In4As3P (Pmm2), Si on As's site, in the growth that favours it most / ML-r²SCAN+rVV10 with HSE06 band edges (remark: further charges may be stable) / energy of defect formation with the Fermi level at the gap centre 0.97 eV
Al₂O₃–MgO–La₂O₃ glass (46.9 mol% Al₂O₃, 43.8 mol% MgO, 9.4 mol% La₂O₃) / ML-r²SCAN+rVV10 (remark: a learned potential made the glass) / mass per unit volume 3.61 g cm⁻³
Cs₂K₄SeO₂ (P3̄m1) / ML-hybrid DFT (HSE06) / predicted band gap E_g 2.27 eV
BaTiOF4 (Pca21) / ML-hybrid DFT (HSE06) / static dielectric constant 14.8
P-3m1 MgO2H2(0001) on Pnma GeS(100) / ML-r²SCAN+rVV10 with HSE06 band edges / valence band step from the substrate to the film -0.77 eV
Hf₅Si₃/Si (001) metal-semiconductor junction, with Er segregated at the interface / ML-DFT (r2SCAN) / interface energy 0.61 J/m^2
La₁₂Ni₆Zn (Im3̄) / ML-DFT (r2SCAN) / Drude plasma frequency 2.02 eV
K₂O–B₂O₃–SiO₂–Al₂O₃ glass (33.9 mol% K₂O, 29.7 mol% B₂O₃, 30.5 mol% SiO₂, 5.9 mol% Al₂O₃) / ML-r²SCAN+rVV10 (remark: a learned potential made the glass) / Young modulus 29.2 GPa
HoZnPO (P4/nmm), copper interstitial (Cuᵢ) / an ML model of the study of a defect (r²SCAN, against HSE06's band edges) (remark: further charges may be stable) / defect formation energy at mid-gap under the most favorable growth conditions 1.81 eV
ordered Hf₀.₅Zr₀.₅NI₀.₅Br₀.₅ (Pm), substitutional carbon impurity at the nitrogen site (C(N)) / an ML model of the study of a defect (r²SCAN+rVV10, against HSE06's band edges) (remark: further charges may be stable) / defect formation energy at mid-gap under the most favorable growth conditions 1.67 eV
Mn₃GaN (112̄0) (R3̄m) / ML-DFT (r2SCAN) / work function 3.96 eV
Hf (P6₃/mmc), dilute P dopant / ML-DFT (r2SCAN) / E_sol relative to the pure solute element -0.81 eV
Zr₂Ir₅Os₂Al (P4/mbm) / ML-DFT (r2SCAN) / ΔE_f -0.66 eV per atom
Fm-3m LiCl(100) on F-43m BAs(110) / ML-r²SCAN+rVV10 with HSE06 band edges / valence band step from the substrate to the film -2.91 eV
PaMn₃Cd₂Ni₃O₁₄ (Cc) / ML-r²SCAN+U / m_h 4.2 mₑ
interface of PbHfₓSn₁₋ₓO₃ (x = 0.25) with BaSnₓGe₁₋ₓO₃ (x = 0.5), strained to SrSnO₃ (001) / an ML model of a dielectric-dependent hybrid + SOC (remark: this method failed a lab check) / conduction band step from the first layer to the second layer -2.42 eV
MgAu₂S₂ (P3₁21) / ML-r²SCAN+rVV10 / ΔE_f -0.61 eV per atom
Sr₃SiSn₃S₃O₇ (P4mm) / ML-DFT (r2SCAN) / m_h 1.10 mₑ
GeO₁.₆₉N₀.₂₁ glass / ML-DFT (r2SCAN) (remark: a learned potential made the glass) / ε_s 6.69
LuZrGe4 (Amm2), (001) surface / ML-DFT (r2SCAN) / work function 4.51 eV
Sc₂O₃–MgO–Al₂O₃ glass (35.3 mol% Sc₂O₃, 56.1 mol% MgO, 8.6 mol% Al₂O₃) / ML-hybrid DFT (HSE06) (remark: a learned potential made the glass) / predicted electronic gap counting tail states 4.92 eV
Zr3AlH (Pm-3m), (111) surface / ML-DFT (r2SCAN) / surface energy per unit area 1.68 J/m^2
AgCd₂GaSe₄ (I4̄2m), substitutional arsenic impurity at the selenium site (As(Se)) / ML-DD-RSH-CAM (remark: further charges may be stable) / (0/-1) defect level above the top of the valence band 1.09 eV
Pnnm In₄Se₃ (010) with a Fm3̄m K₂Pt (111) overlayer / ML-r²SCAN+rVV10 with HSE06 band edges / valence band step from the substrate to the film -0.21 eV
Ni5In3 (I4/mcm) / ML-r²SCAN, from the Fermi surface / average plasma frequency ω_p 3.56 eV
Mn₃Ti/HfO₂ gate stack / ML-DFT (r2SCAN) (remark: a learned potential made the glass; this method failed a lab check) / effective work function 3.77 eV
Ag₂ZnGeSe₄ (I4̄) / ML-HSE06 with spin-orbit coupling where it matters, over all directions / electron effective mass m* 0.114 mₑ
glassy Fe₅₇Zr₃₂B₁₁ (at.%) / ML-DFT (r2SCAN) (remark: a learned potential made the glass) / mass per unit volume 7.06 g cm⁻³
glassy Zr₄₈Pt₂₈Pd₁₅Cu₉ (at.%) / ML-DFT (r2SCAN) (remark: a learned potential made the glass; the modulus is about 15% above a fully relaxed glass's) / Young modulus 91 GPa
ordered KTa₀.₅Nb₀.₅O₃ (R3) / ML-hybrid DFT (HSE06) / ΔE_f -2.63 eV per atom
Y₂ScO₂ (I4/mmm) / ML-DFT (r2SCAN) / Drude plasma frequency 2.84 eV
Cs6TlAlSb4 (P21/m), temperature: 300 / ML-DFT (r2SCAN) / directionally averaged lattice thermal conductivity κ_l at room temperature for a monoisotopic composition (Peierls–Boltzmann equation, r2SCAN) 0.240 W/mK